# A fitted model's guesses for real and hypothetical materials (not simulated directly)

Calculations on Th12Si5Bi in Immm with ML-r²SCAN yield a plasma frequency of 2.25 eV.

With ML-r²SCAN, we obtain for a (100)-oriented surface of Tm2Hf3P4 in P2_1/c an oxygen adsorption energy calculated with the r²SCAN functional of -2.71 eV.

Calculations on Ba3RaV12O32 in Cm with ML-HSE06 yield an estimated E_gap of 2.21 eV.

Calculations on YCu4Ga in F-43m with ML-r²SCAN yield an electron-phonon resistivity at 300 K of 35.1 μΩ cm.

With ML-HSE06+SOC, we obtain for the interface of In0.8125Al0.1875As0.1875P0.8125 with GaAsSb (12.5% Sb) (substrate: InSb(110)) (remark: this method failed a lab check) a VBO (In0.8125Al0.1875As0.1875P0.8125 relative to GaAs0.875Sb0.125) of -0.53 eV.

Calculations on a-Hf0.55Ca0.26B0.12P0.07O1.715 with ML-r2SCAN+rVV10 (remark: a learned potential made the glass) yield a formation energy E_f of -3.46 eV atom⁻¹.

Calculations on C9H10AsNO4 in P-1 with ML-HSE06 yield an estimated E_gap of 4.20 eV.

With ML-HSE06, we obtain for a-Ge0.24As0.16Se0.6 (remark: a learned potential made the glass) an estimated bandgap without tail states of 2.19 eV.

With ML-r²SCAN, we obtain for AgGa7Al3 in P3m1 a plasma frequency of 6.86 eV.

Calculations on the (112) surface of ScMoAs2 in Pnma with ML-r²SCAN yield a work function φ of 4.39 eV.

Calculations on a (010)-oriented surface of Be9Al in Cmmm with ML-RPBE yield a DFT-RPBE adsorption energy E_ads of N of -1.42 eV.

With ML-r²SCAN, we obtain for the (331) surface of Mg2AgAu in Fm-3m a work function φ of 3.97 eV.

Calculations on a-Si0.24Sb0.18Te0.3Se0.28 with ML-r2SCAN+D3 (remark: a learned potential made the glass) yield an estimated bandgap without tail states of 1.51 eV.

With ML-r2SCAN with hybrid band edges, we obtain for InSb covered by Al0.5Y0.5O1.29N0.14 (remark: a learned potential made the glass; this method failed a lab check) an electron barrier height of 3.13 eV.

With ML-r²SCAN, we obtain for a neutral scandium vacancy (V_Sc) in Sc5Ga4 in P6_3/mcm (at the Sc-rich extreme) a defect formation energy of 1.93 eV.

Calculations on an erbium substitutional on terbium (Er_Tb) in Tb3ONSe2 in C2/m (at the chemical potential limit most favorable to the defect) with ML-r2SCAN with HSE06 band edges (remark: further charges may be stable) yield a ΔH_f (E_F = E_VBM + E_g/2) of 0.17 eV.